Machine-learning estimates, not calculations

According to ML-estimated r2SCAN+rVV10, tetragonal V5Si3(101) grown on hexagonal Ti2InN(0001) has a work of separation of 4.47 J/m².
According to ML-estimated r2SCAN+rVV10, P63/mcm Y5Si3(0001) on P63/mmc WSe2(0001) (remark: this method failed a lab check: work of separation) has a work of separation of 1.06 J/m².